# Approximate values from a learned model for known or invented materials (not simulated directly)

At the ML-r2SCAN level, Zr3Mn2Sn4 [C2/m] shows an elastic constant (C11) of 153 GPa.
At the ML-r2SCAN level, Hf3Sc7AlIrPd [C2221] shows an elastic constant (C11) of 143 GPa.
At the ML-r2SCAN level, Ti2Si2PdCuAl2 [P-4m2] shows an elastic constant (C11) of 242 GPa.
According to ML-r2SCAN, SnP2 [P21/c] has an elastic constant (C11) of 72 GPa.
According to ML-r2SCAN, Sc4Ti3Zn [P4/mmm] has an elastic constant (C11) of 126 GPa.
According to ML-r2SCAN, Sr2RhLa3Ga4 [P-4m2] has an elastic constant (C11) of 63 GPa.
According to ML-r2SCAN, CrNiGe [P-62m] has an elastic constant (C11) of 235 GPa.
According to ML-r2SCAN, ErSc3Al3Pd4 [Cmmm] has an elastic constant (C11) of 161 GPa.
At the ML-r2SCAN level, AuPd2 [Pnnm] shows an elastic constant (C11) of 228 GPa.
At the ML-r2SCAN level, Ba2InZrO6 [Fm-3m] shows an elastic constant (C11) of 240 GPa.
At the ML-r2SCAN level, Sr2Ir2In3Sn [Cm] shows an elastic constant (C11) of 97 GPa.
At the ML-r2SCAN+rVV10 level, CaIn2Se4 [Cccm] shows an elastic constant (C11) of 85 GPa.